Machine-learning estimates for materials that may not exist:

Within ML-DFT (r2SCAN), hexagonal LaIr₂P (space group P6₂22) is found to have an orientation-averaged linear expansion coefficient α(300 K) of 7.6 10⁻⁶/K.
TiTe2 (space group C2/m) was studied in ML-r2SCAN+rVV10, where its orientation-averaged linear expansion coefficient α(300 K) equals 17.0 10⁻⁶/K.
orthorhombic TcGe₃ (space group Cmcm) was studied in ML-DFT (r2SCAN), where its orientation-averaged linear expansion coefficient α(300 K) equals 9.9 10⁻⁶/K.
Within ML-r2SCAN, quasi-harmonic to first order, cubic IrBi₃ (space group Im3̄) is found to have a mean linear thermal expansion coefficient at room temperature from r2SCAN of 8.0 10⁻⁶/K.
orthorhombic Y₆Ge₄SiTe (space group Cmcm) was studied in ML-r2SCAN, quasi-harmonic to first order, where its mean linear thermal expansion coefficient at room temperature from r2SCAN equals 12.3 10⁻⁶/K.
Within ML-r2SCAN, quasi-harmonic to first order, tetragonal MnV₇Cr₃Ga₇Co₁₀ (space group P4bm) is found to have a mean linear thermal expansion coefficient at room temperature from r2SCAN of 10.2 10⁻⁶/K.
Within ML-r2SCAN, quasi-harmonic to first order, orthorhombic BaGdAl₂ (space group Cmcm) is found to have a mean linear thermal expansion coefficient at room temperature from r2SCAN of 13.8 10⁻⁶/K.
Within ML-DFT (r2SCAN), orthorhombic AgInSeTe (space group I2₁2₁2₁) is found to have an orientation-averaged linear expansion coefficient α(300 K) of 5.2 10⁻⁶/K.
Within ML-DFT (r2SCAN), monoclinic Sc₆BiSb₃As₂ (space group C2/m) is found to have an orientation-averaged linear expansion coefficient α(300 K) of 11.3 10⁻⁶/K.
Within ML-r2SCAN, quasi-harmonic to first order, tetragonal CaBe₂N₂ (space group I4/mcm) is found to have a mean linear thermal expansion coefficient at room temperature from r2SCAN of 10.4 10⁻⁶/K.
Within ML-r2SCAN, quasi-harmonic to first order, rhombohedral HfTa₃Fe₈ (space group R3m) is found to have a mean linear thermal expansion coefficient at room temperature from r2SCAN of 7.2 10⁻⁶/K.
Within ML-r2SCAN, quasi-harmonic to first order, CoP (space group Pnma) is found to have a mean linear thermal expansion coefficient at room temperature from r2SCAN of 9.6 10⁻⁶/K.
Within ML-r2SCAN, quasi-harmonic to first order, orthorhombic Al₃RhO (space group Cmcm) is found to have a mean linear thermal expansion coefficient at room temperature from r2SCAN of 10.2 10⁻⁶/K.
Ti4CrMnInSb (space group Pmm2) was studied in ML-r2SCAN, quasi-harmonic to first order, where its mean linear thermal expansion coefficient at room temperature from r2SCAN equals 11.5 10⁻⁶/K.
monoclinic La₂SiO₅ (lanthanum oxyorthosilicate) (space group P2₁/c) was studied in ML-r2SCAN, quasi-harmonic to first order, where its mean linear thermal expansion coefficient at room temperature from r2SCAN equals 6.9 10⁻⁶/K.
tetragonal Sr₄YIn₅ (space group P4/mmm) was studied in ML-r2SCAN, quasi-harmonic to first order, where its mean linear thermal expansion coefficient at room temperature from r2SCAN equals 17.9 10⁻⁶/K.